Estimated by a model fitted to DFT

Crystal  Case  Theory  Remark  Thermodynamic charge transition level (+1/0) from the valence band [eV]
4H-SiC  B_C substitution next to zinc substituting for carbon  ML-estimated HSE06  shallow levels aren't counted  0.82